Values estimated by a neural network for real and hypothetical materials.

Formula  Functional  Unrelaxed work of separation [J/m²]
monolayer WSe2 on HfTe2  ML-r2SCAN+rVV10  0.26